Surrogate-model predictions

* β-Ga2O3, As-on-O substitution paired with F substituting for O at nearest-neighbour distance: surrogate HSE06 (remark: shallow levels aren't counted) location of ε(+2/+1) above the valence band edge 2.04 eV